Predictions of a model fitted to DFT (not simulated directly):

Ti4P3/diamond(100) stack; ML-DFT-r2SCAN; γ_int 3.87 J m-2
PdSn4/SiGe(100) stack; ML-DFT-r2SCAN; γ_int 0.65 J m-2
ZrSi/InAs(110) stack; ML-DFT-r2SCAN; γ_int 0.57 J m-2
Cu2Sb/InGaP2(001) stack; ML-DFT-r2SCAN; γ_int 0.51 J m-2
PtGe/InAlAs2(001) stack; ML-DFT-r2SCAN; γ_int 0.63 J m-2
Rh2P/6H-SiC(0001) stack; ML-DFT-r2SCAN; γ_int 1.47 J m-2
Ca5Au2/GaN(0001) stack; ML-DFT-r2SCAN; γ_int 0.83 J m-2
HfH2/CdS(000-1) stack; ML-DFT-r2SCAN; γ_int -0.57 J m-2